Estimates, from a fitted model

The ML-estimated linear coefficient of thermal expansion of LaPt0.82Ge3.18 is roughly 13 ppm/K.

The ML-estimated linear coefficient of thermal expansion of SrNa5HO4 is roughly 21 ppm/K.